Machine-learning estimates, not calculations

According to surrogate HSE, interstitial lithium adjacent to a missing gallium atom in monoclinic Ga2O3 (remark: shallow levels aren't counted) has a transition level ε(0/-1) measured down from the CBM of 2.85 eV.